These calculated values have been blurred a little, so none is exact

{"formula": "monoclinic HfO2", "sg": "P2_1/c", "case": "Y–Y complex (YHf–YHf)", "xc": "approximate DFT-HSE06", "pairing energy (Y_Hf^1- + Y_Hf^1- ⇌ (Y_Hf–Y_Hf)^2-, positive if bound) [eV]": -0.83}
{"formula": "hexagonal BN", "case": "La hopping between interstitial positions, triply positive", "xc": "approximate DFT-HSE06", "migration barrier in the (0 0 1) plane [eV]": 0.08}
{"formula": "alpha-quartz O2Si", "sg": "P3_221", "case": "Na–N complex (Na_i–N_O)", "xc": "approximate DFT-HSE06", "remark": "the host may rearrange around N_O–Na_i(-2); some electrons of N_O–Na_i(-2) may be the host's own", "charge-state transition level (0/2−) referenced to the VBM [eV]": 7.43}
{"formula": "wurtzite AlN", "sg": "P63mc", "case": "Mg on Al's site next to interstitial H", "xc": "approximate DFT-HSE06", "charge-state transition level (0/2−) referenced to the VBM [eV]": 3.63}
{"formula": "diamond cubic Si", "sg": "Fd-3m", "case": "Te–S complex (TeSi–SSi)", "xc": "approximate DFT-HSE06", "pairing energy (Fermi level at the conduction band minimum, positive if bound) [eV]": 1.92}
{"formula": "ZB InP", "case": "H–Se complex (H_i–Se_P)", "xc": "approximate DFT-HSE06", "pairing energy (Fermi level in the middle of the gap, positive if bound) [eV]": -0.47}
{"formula": "zincblende AsGa", "case": "Cl hopping between interstitial positions, singly negative", "xc": "approximate DFT-r2SCAN", "3D migration barrier [eV]": 0.86}
{"formula": "wurtzite GaN", "sg": "P6_3mc", "case": "S–Fe complex (SN–FeGa)", "xc": "approximate DFT-HSE06", "pairing energy (neutral pair from neutral constituents, positive if bound) [eV]": 1.5}
{"formula": "beta-Ga2O3", "sg": "C2/m", "case": "Fe–F complex (FeGa–FO)", "xc": "approximate DFT-HSE06", "pairing energy (neutral pair from neutral constituents, positive if bound) [eV]": 1.32}
{"formula": "sapphire (Al2O3)", "case": "N–Ga complex (NO–GaAl)", "xc": "approximate DFT-HSE06", "remark": "Ga_Al–N_O(+4) may not be converged", "charge-state transition level (4+/3+) referenced to the VBM [eV]": 0.24}
{"formula": "rutile O2Sn", "case": "Co hopping between interstitial positions, triply positive", "xc": "approximate DFT-r2SCAN", "remark": "At the highest saddle the closed shell isn't the lowest electronic state; If the spin changes on the way, to 2 unpaired electrons, the barrier in r2SCAN could be as low as 1.11 eV; If the spin changes on the way, to 2 unpaired electrons, the barrier in HSE06 could be as low as 0.92 eV; If the spin changes on the way, to 4 unpaired electrons, the barrier in r2SCAN in the smaller cell could be as low as 1.18 eV", "migration barrier E_m in the [0 0 1] direction [eV]": 2.58}
{"formula": "rocksalt NZr", "case": "vacancy-mediated vanadium diffusion on the Zr sublattice", "xc": "approximate DFT-r2SCAN", "remark": "The lowest form has the vacancy as far from the guest as the definition allows, so they may repel, and be kept together only by the definition", "3D migration barrier [eV]": 4.3}
{"formula": "zincblende SZn", "case": "Br hopping between interstitial positions, singly negative", "xc": "approximate DFT-HSE06", "3D migration barrier [eV]": 0.28}
{"formula": "2H-S2W", "sg": "P6_3/mmc", "case": "tungsten–sulfur divacancy (VW–VS)", "xc": "approximate DFT-HSE06", "pairing energy (Va_S^0 + Va_W^0 ⇌ (Va_S–Va_W)^0, positive if bound) [eV]": 2.11}
{"formula": "beta-N4Si3", "sg": "P6_3/m", "case": "Si–B complex (SiN–BSi)", "xc": "approximate DFT-HSE06", "remark": "B_Si–Si_N(0) can rearrange into a lower defect; B_Si–Si_N can rearrange into a lower defect", "pairing energy (neutral pair from neutral constituents, positive if bound) [eV]": 4.76}
{"formula": "ordered Hf0.5Zr0.5O2", "sg": "Pc", "case": "O–W complex (O_i–W_Hf), chemically ordered alloy", "xc": "approximate DFT-HSE06", "charge-state transition level (1−/2−) referenced to the VBM [eV]": 3.78}